The numbers that follow are not calculations or measurements: all are machine-learned estimates of what the specified method would give. Some random noise has been added.

Surrogate r2SCAN | the Ta_i defect at the interface that Si(001) forms with EuSi2 (ThSi2 type) (remark: an idealized interface) | segregation energy | -2.8 eV
The surrogate r2SCAN value of the interface segregation energy for substitutional C on the Si site at the interface that Si(111) forms with ScNi2Ga (remark: an idealized interface) is about -0.1 eV.
For Tl on Ge(001) with one Mo atom in an interstitial position at the interface (remark: an idealized interface), the interfacial dopant segregation energy at the surrogate r2SCAN level of theory is -1.36 eV.
Using surrogate r2SCAN, we find that the bulk-to-interface segregation energy for one Pd atom in an interstitial position at the YPb2/SiGe(110) interface (remark: an idealized interface) is about -2.1 eV.
What does surrogate r2SCAN give for the segregation energy per atom (most stable interface position minus a position inside the semiconductor) of a substitutional Al atom placed at the YGa2-on-Si(111) interface (remark: an idealized interface)? about -1.3 eV.
Within the surrogate r2SCAN approximation, the energy of segregation (dopant at the optimal interface site minus dopant in the semiconductor) for interstitial Pd in the interfacial region of Rh (fcc)/Ge(110) (remark: an idealized interface) takes the value about -2.0 eV.
What does surrogate r2SCAN give for the segregation energy (final minus initial energy as the dopant leaves the semiconductor interior for the best interface site) of the B-on-Si substitution at the Si(001) face beneath a layer of amorphous Y2O3 (remark: an idealized interface; a learned potential made the glass)? -0.5 eV.
Question: For an interstitial Cl atom sitting between the Al film and the Si(110) surface (remark: an idealized interface), what is the interfacial segregation energy in surrogate r2SCAN? Answer: about -4.4 eV.
With exchange and correlation described by surrogate r2SCAN, the segregation energy (dopant energy at the best interface site minus that inside the semiconductor) for one S atom in an interstitial position at the boundary between Ge(111) and a film of Ni2Si (remark: an idealized interface) is about -2.06 eV.
This section concerns an extra Pt atom between lattice sites placed at the Bi-on-Ge(111) interface (remark: an idealized interface), whose segregation energy (energy change on moving the dopant from inside the semiconductor to its most stable interface site) in surrogate r2SCAN is about -1.1 eV.
For the best-site segregation energy (interface minus semiconductor interior) of interstitial Cu at the plane of contact between Mo3Ge (A15) and Si(111) (remark: an idealized interface), surrogate r2SCAN yields -1.38 eV.
In this work, the segregation energy (best interface site versus semiconductor bulk, negative values favour pile-up) for an interface between Ta2C (relaxed from COD 8101059) and Si(001) containing Te on the Si sublattice (remark: an idealized interface) at the surrogate r2SCAN level is about -1.9 eV.
Surrogate r2SCAN puts the dopant segregation energy (positive if the dopant prefers the semiconductor interior to every interface site) for Pd at an interstitial site at the boundary between Ge(111) and a film of MoSi2 (MoSi2 type) (remark: an idealized interface) at -1.9 eV.
Using surrogate r2SCAN, we find that the segregation energy per atom (most stable interface position minus a position inside the semiconductor) for the Mo_i defect at the junction of amorphous Zr0.7La0.3O1.85 and Si(001) (remark: an idealized interface; a learned potential made the glass) is about 0.1 eV.
Evaluating the dopant segregation energy for N on the Si sublattice sitting between the W5Si3 film and the Si(111) surface (remark: an idealized interface) with surrogate r2SCAN gives -2.2 eV.
Result for a single Ru interstitial at the interface of amorphous SnO2 on Si(001) (remark: an idealized interface; a learned potential made the glass), surrogate r2SCAN level, dopant segregation energy (positive if the dopant prefers the semiconductor interior to every interface site): -0.91 eV.
If you need the dopant segregation energy (best interface site relative to the semiconductor interior, negative if the interface is preferred) for Mg on the Si sublattice at the interface between WGe2 and Si(111) (remark: an idealized interface), surrogate r2SCAN gives about -3.26 eV.
In this work, the segregation energy (best interface site versus semiconductor bulk, negative values favour pile-up) for the Ba/Si(001) heterointerface hosting one F atom in an interstitial position (remark: an idealized interface) at the surrogate r2SCAN level is -4.45 eV.
